Surrogate-model predictions for known or invented materials (not simulated directly).

[ML-r²SCAN+U] trigonal ZnCrTeO6 (11-20) (P-31c): VBM depth below vacuum = 6.89 eV
[an ML model of a learned potential] amorphous As20Sb41Ge14S25: volumetric mass density = 4.90 g/cm3
[ML-HSE06 + SOC] HgxCd1−xS (x = 0.3125)/GaAs1−xSbx (x = 0.5) heterojunction grown on InP(001) (remark: this method failed a lab check): band offset VBM(Hg0.3125Cd0.6875S) − VBM(GaAs0.5Sb0.5) = -1.40 eV
[ML-r²SCAN+rVV10] amorphous Al89Si7Te4 oxide (remark: a learned potential made the glass): volumetric mass density = 3.30 g/cm3
[ML-r²SCAN+rVV10] monoclinic Cs3LaPu2Te4Se2 (C2/m): enthalpy of formation = -1.69 eV atom⁻¹
[ML-r2SCAN] Lu3Ru on amorphous HfO2 (remark: a learned potential made the glass): unrelaxed work of adhesion = 3.63 J/m²
[ML-r2SCAN] tetragonal Lu2RuAl intermetallic (P4/mmm): estimated band gap = 0.00 eV
[ML-r2SCAN] monoclinic Sr3Cu2Ag4 intermetallic (C2/m), (203) facet: work function Φ = 2.99 eV
[ML-r2SCAN] monoclinic LiNp2InCl8O3 (C2/m): optical permittivity ε_opt = 3.58
[ML-r2SCAN] KH (Fm-3m): r2SCAN-calculated ε_inf = 2.53
[ML-r²SCAN+rVV10] amorphous GePSe (atomic ratio Ge:P:Se = 26:4:70) (remark: a learned potential made the glass): energy of formation = -0.15 eV atom⁻¹
[ML-GW (G0W0 from r²SCAN)] triclinic Na3Ge3N5 (P-1): estimated band gap = 3.62 eV
[ML-r²SCAN+rVV10] monoclinic Co5Ir2Rh3S15 (cobalt iridium rhodium sulfide) (C2/m): electron effective mass = 1.51 m_0
[ML-r2SCAN] cubic AgGaAl4Se8 (silver gallium aluminum selenide) (F-43m) (remark: without LO-TO splitting): ω_max(Γ) = 351 cm-1
[ML-r2SCAN] Al3Ga4Ge2Au24 (Immm): shear elastic modulus = 18.3 GPa
[ML-HSE06] monoclinic KCu3Te2 (potassium copper telluride) (C2/m), Cr substituting for Cu (CrCu) (remark: further charges may be stable): E(+/0) - E_VBM = 0.16 eV